Estimated by a model fitted to DFT

hexagonal La$_{2}$O$_{3}$ (P$\bar{3}$m1), palladium hopping between interstitial positions, q = 0; ML-estimated HSE; migration barrier 0.71 eV
diamond-cubic Si (Fd$\bar{3}$m), vacancy-assisted diffusion of substitutional carbon on silicon sites, q = -1; ML-r²SCAN; migration barrier 2.52 eV
zincblende BN (F$\bar{4}$3m), vacancy-assisted diffusion of substitutional lithium on boron sites, q = -5; ML-r²SCAN; migration barrier 3.11 eV
monoclinic ZrO$_{2}$ (P2$_{1}$/c), cobalt hopping between interstitial positions, q = +1; ML-estimated r²SCAN; migration barrier 2.93 eV
β-Ga$_{2}$O$_{3}$ (C2/m), antimony hopping between interstitial positions, q = -1; surrogate HSE; migration barrier 0.47 eV
β-Si$_{3}$N$_{4}$ (P6$_{3}$/m), arsenic hopping between interstitial positions, q = 0; ML-HSE; migration barrier 0.26 eV
ZnSe (F-43m), Mn migration by the vacancy mechanism, zinc-blende, on Zn's site, paired with a vacancy of Zn, charge -2; ML-HSE; migration barrier 1.34 eV
zincblende ZnTe (F$\bar{4}$3m), sulfur hopping between interstitial positions, q = +2; ML-r²SCAN; migration barrier 0.68 eV
SiC (P63mc), W migration by the interstitial mechanism, 4H, charge +3; surrogate r²SCAN; migration barrier 2.35 eV
LaAlO3 (R-3c), S migration by the interstitial mechanism, rhombohedral, charge +2; ML-r²SCAN; migration barrier 1.69 eV
anatase TiO$_{2}$ (I4$_{1}$/amd), chlorine hopping between interstitial positions, q = +3; ML-estimated HSE; migration barrier 1.53 eV
α-quartz GeO$_{2}$ (P3$_{1}$21), arsenic hopping between interstitial positions, q = +1; ML-estimated HSE; migration barrier 0.94 eV
InP (F-43m), S migration by the interstitial mechanism, zinc-blende, charge +1; surrogate r²SCAN; migration barrier 1.1 eV
SnO (P4/nmm), Co migration by the interstitial mechanism, tetragonal, charge +1; ML-predicted r²SCAN; migration barrier 0.77 eV
polar orthorhombic HfO$_{2}$ (Pca2$_{1}$), carbon hopping between interstitial positions, q = +2; ML-HSE; migration barrier 1.14 eV
rhombohedral LiTaO$_{3}$ (R3c), vanadium hopping between interstitial positions, q = +2; ML-r²SCAN; migration barrier 1.9 eV